About these data: all values are estimated by a machine-learned model of the named method and are neither calculated nor measured. Some random noise has been added.

According to estimated r²SCAN, the interface segregation energy (lowest-energy interface site minus semiconductor bulk site) for an interface between Mo and Si(111) containing interstitial Ti (remark: an idealized interface) equals about -1.8 eV.
Using estimated r²SCAN, we find that the segregation energy per dopant atom for Ta (bcc) on SiGe(110) with the Se_Si substitutional defect at the interface (remark: an idealized interface) is about -2.7 eV.
Estimated r²SCAN | B on a host lattice site at the interface of HfRu (relaxed from COD 1538250) on Si(100) (remark: an idealized interface) | segregation energy (final minus initial energy as the dopant leaves the semiconductor interior for the best interface site) | -0.8 eV
Applied to Zn on the Si sublattice at the interface of Y2In (relaxed from COD 1539401) on Si(111) (remark: an idealized interface), estimated r²SCAN gives the segregation energy per atom (most stable interface position minus a position inside the semiconductor) as about -2.2 eV.
Q: What is the estimated r²SCAN work of separation after relaxation for the Pt(111)/corundum-structured Al2O3(0001) junction incorporating 10.2 atoms/nm² of C (remark: not checked against measurements)? A: about 0.49 J/m².
Based on estimated HSE06, the association energy for neutral pair from neutral constituents (positive means attraction) for a pair made of Zr on the Ge site and an interstitial S atom in zinc-blende SiGe (F-43m, chemically ordered alloy) is estimated at 2.7 eV.
The segregation energy (minimum dopant energy over interface sites minus its energy within the semiconductor) for an extra Mo atom between lattice sites at the plane of contact between Pt2Si and Si(110) (remark: an idealized interface), according to estimated r²SCAN, is -1.59 eV.
